# Values estimated by a neural network for real and hypothetical materials (not first-principles results)

Calculations on the copper (001)/gallium oxide (0001) (corundum type) interface with ML-r2SCAN+rVV10 (remark: this method failed a lab check) yield a separation work of 1.4 J/m2.
With ML-r2SCAN, we obtain for PdS$_{2}$(111) surface (Fd$\bar{3}$m, #227) (from the bulk band edges) an ionization potential of 5.6 eV.
Calculations on amorphous Si–K–B–O (27.3 at.% Si, 9.6 at.% K, 1.5 at.% B and 61.6 at.% O) with ML-r2SCAN with HSE06's shift (remark: a learned potential made the glass; this method failed a lab check) yield an estimated optical band gap (Tauc) of 6.4 eV.
With ML-r2SCAN+rVV10 with HSE06 band edges, we obtain for nitrogen at the tellurium position (N$_{Te}$) in CdZnTe$_{2}$ (P3m1, #156) (in the growth environment that most promotes this defect) (remark: further charges may be stable) a midgap formation energy of 2.0 eV.
With ML-HSE06, we obtain for RbPd$_{3}$F$_{9}$ (P6/mmm, #191) an estimated band gap E$_{g}$ of 0.0 eV.
With ML-r2SCAN+rVV10, we obtain for amorphous Zr–La–O–N (35.8 at.% Zr, 3.1 at.% La, 30.5 at.% O and 30.5 at.% N) (remark: a learned potential made the glass) an energy of formation from the elements of -2.6 eV per atom.
With ML-PBEsol, we obtain for the (10-11) surface of Gd3Th4N7 (R3) a γ$_{surf}$ of 1.5 J/m2.
With ML-r2SCAN, we obtain for SrGa$_{4}$Te$_{7}$ (R3, #146) an elastic shear modulus of 10 GPa.
With ML-r2SCAN+rVV10, we obtain for amorphous Al85Zr12W3 oxide (remark: a learned potential made the glass) an energy of formation from the elements of -3.2 eV per atom.
With ML-r2SCAN, we obtain for BeNbSe$_{3}$ (P2$_{1}$/m, #11) (remark: without LO-TO splitting) a top zone-centre optical mode of 557 cm-1.
Calculations on SrScB$_{5}$O$_{10}$(10$\bar{1}$) surface (C2, #5) (from the bulk band edges) with ML-HSE06 yield an ionization potential of 8.4 eV.
With ML-r2SCAN, we obtain for Ga$_{2}$HfO$_{5}$ (P6$_{3}$/mmc, #194) an estimated band gap E$_{g}$ of 2.7 eV.
Calculations on InBS$_{3}$(11$\bar{2}$0) surface (R$\bar{3}$, #148) (from the bulk band edges) with ML-HSE06 yield an ionization potential of 7.1 eV.
Calculations on Ba$_{2}$ZnAs$_{2}$ (110) (Ibam) on a zinc sulfide (110) (F$\bar{4}$3m) substrate with ML-r2SCAN+rVV10 with HSE06 band edges yield a valence band discontinuity ΔE$_{v}$ (positive if higher in Ba$_{2}$ZnAs$_{2}$) of 2.4 eV.
With ML-HSE06+SOC, we obtain for gallium phosphide/In$_{0.25}$Al$_{0.75}$P on AlAs$_{0.8125}$P$_{0.1875}$(110) (remark: this method failed a lab check) a conduction band discontinuity ΔE$_{c}$ (positive if higher in In$_{0.25}$Al$_{0.75}$P) of -0.1 eV.
Calculations on Sc$_{4}$PdGe$_{3}$ (Pmm2, #25) with ML-r2SCAN yield a room-temperature resistivity of 57 μΩ-cm.